- Mg5Be4Zn6P10 in R3: ML-r2SCAN+rVV10 atomisation energy per atom 3.3 eV per atom
- Fm-3m Pt(111) on Pm-3m HoHg(110): ML-r2SCAN+rVV10 contact potential difference V_CPD 2.1 eV
- In4C in P-3: ML-PBEsol total magnetic moment per atom 0.00 μB/atom
- HfVSn in I4/mmm, (103) surface: ML-r2SCAN average surface stress (fxx + fyy)/2 (positive in tension) 1.7 N/m
- Al2Ir2Sn in P4/mbm: ML-r2SCAN mean ε2 over 800–2500 nm (interband only, no Drude term) 34
- SrBa2TeO6 in I4/mmm: ML-r2SCAN vibrational free energy at 200 K 36 meV per atom
- CoMoB in Fmmm: ML-r2SCAN solar absorptance of an opaque sample 39 %
- Sr2P2S6 in P21/c: ML-r2SCAN+rVV10 highest LO phonon frequency at Γ 625 1/cm